Q: What does ML-DFT (r2SCAN) give for Co<sub>3</sub>In<sub>3</sub>Sc<sub>2</sub> [P2<sub>1</sub>/m]?
A: The cohesive energy is 3.92 eV/atom.